| crystal | space group | method | shear modulus μ [GPa] |
|---|---|---|---|
| FeGe2TaO8 | Immm | ML-r²SCAN+U | 128 |
| La4In3SnAs5 | I-42d | ML-r²SCAN+rVV10 | 33.8 |